Estimated by a model fitted to DFT

P3121 Te(10-10) on P21/c As2Se3(010) by ML-estimated r2SCAN+rVV10 → separation work 0.3 J/m^2
film of cubic LuRh2(111) on cubic YMg(100) by ML-estimated r2SCAN+rVV10 → separation work 3.7 J/m^2
film of cubic RuGe(100) on cubic lutetium titanate (100) by ML-estimated r2SCAN+rVV10 → separation work 1 J/m^2
film of tetragonal pentavanadium trisilicide (100) on rock-salt terbium arsenide (100) by ML-estimated r2SCAN+rVV10 → separation work 2.5 J/m^2
brookite-structured titanium dioxide (110)–rhodium(001) interface by ML-estimated r2SCAN+rVV10 (remark: this method failed a lab check: a work of adhesion's change between two substrates) → ideal work of separation (W_sep) 1.6 J/m^2
film of rutile iridium oxide (101) on MoSi2-type TaNi2(001) by ML-estimated r2SCAN+rVV10 → separation work 3.5 J/m^2
film of monoclinic niobium pentoxide (100) on rhombohedral rhodium trifluoride (01-12) by ML-estimated r2SCAN+rVV10 → separation work 1.4 J/m^2
yttrium fluoride (010)–gallium(010) interface by ML-estimated r2SCAN+rVV10 (remark: this method failed a lab check: a work of adhesion's change between two substrates) → ideal work of separation (W_sep) 0.2 J/m^2